The following values are all machine-learning estimates of the named functional's results, rather than calculations or measurements. Some random noise has been added.

We consider an extra Cr atom between lattice sites in the interfacial region of Nb6C5/Si(111) (remark: an idealized interface), for which the ML-predicted r2SCAN interface segregation energy (referenced to the dopant inside the semiconductor, negative if the best interface site attracts it) is -2.1 eV.
In the case of a single Sc interstitial in the interfacial region of RhSi/Si(001) (remark: an idealized interface), the interfacial dopant segregation energy from ML-predicted r2SCAN is -3.5 eV.
The ML-predicted r2SCAN functional places the interfacial dopant segregation energy for N on the Si sublattice placed at the ZrGe (FeB type)-on-Si(001) interface (remark: an idealized interface) at -2.8 eV.
Applied to a single Ta interstitial at the interface that Si(001) forms with amorphous Sc0.9Al0.1O1.5 (remark: an idealized interface; a learned potential made the glass), ML-predicted r2SCAN gives the segregation energy as -0.15 eV.
With exchange and correlation described by ML-predicted r2SCAN, the minimum segregation energy (interface minus semiconductor interior, at the most favourable site) for an extra Na atom between lattice sites in the interfacial region of amorphous Al2Ti2O7/Si(001) (remark: an idealized interface; a learned potential made the glass) is -3.5 eV.
In the case of the As_Si substitutional defect at the interface that Si(001) forms with amorphous Zr0.7La0.3O1.85 (remark: an idealized interface; a learned potential made the glass), the best-site segregation energy (interface minus semiconductor interior) from ML-predicted r2SCAN is -0.3 eV.
What does ML-predicted r2SCAN give for the segregation energy (energy change on moving the dopant from inside the semiconductor to its most stable interface site) of a single Cu interstitial at the interface of SiGe(110) with an overlayer of Zn (remark: an idealized interface)? about -1.8 eV.
Property: solute segregation energy (energy with the dopant at its preferred interface site less that with it in the semiconductor); system: the B_Si substitutional defect at the junction of PtAl2 and Si(110) (remark: an idealized interface); ML-predicted r2SCAN value: about -0.6 eV.
Within ML-predicted r2SCAN, the dopant segregation energy (best interface site relative to the semiconductor interior, negative if the interface is preferred) for an extra Pd atom between lattice sites at the junction of GdSi (FeB type) and SiGe(110) (remark: an idealized interface) comes to -3.09 eV.
For an extra Ta atom between lattice sites at the plane of contact between Ti3Ga and Si(111) (remark: an idealized interface), the interfacial segregation energy expected from ML-predicted r2SCAN is -3.60 eV.
For the interfacial segregation energy for Er5Si3 (Mn5Si3 type) on Si(001) with Ga at a site normally held by Si at the interface (remark: an idealized interface), the ML-predicted r2SCAN value is -0.85 eV.
The table lists the ML-predicted r2SCAN interfacial segregation energy (energy at the preferred interface site, taking the semiconductor interior as zero) for Sn on a host lattice site located at the Si(001)/YPt2 boundary (remark: an idealized interface) as -0.7 eV.
ML-predicted r2SCAN puts the interface segregation energy for a single Al atom replacing Si at the interface of Si(001) with an overlayer of amorphous HfSiO4 (remark: an idealized interface; a learned potential made the glass) at -0.9 eV.
The table lists the ML-predicted r2SCAN interface segregation energy (referenced to the dopant inside the semiconductor, negative if the best interface site attracts it) for an extra Na atom between lattice sites at the TaGe2/Si(110) interface (remark: an idealized interface) as about -1.8 eV.
As for a single C interstitial at the interface between Ir and Ge(001) (remark: an idealized interface), the solute segregation energy (energy with the dopant at its preferred interface site less that with it in the semiconductor) with ML-predicted r2SCAN comes out at -2.7 eV.
In the case of O at an interstitial site at the plane of contact between PdCoO2 and Si(111) (remark: an idealized interface), the interface segregation energy (lowest-energy interface site minus semiconductor bulk site) from ML-predicted r2SCAN is -2.0 eV.
This section concerns one S atom in an interstitial position at the interface of GdSi on SiGe(110) (remark: an idealized interface), whose segregation energy (dopant energy at the best interface site minus that inside the semiconductor) in ML-predicted r2SCAN is about -6.6 eV.
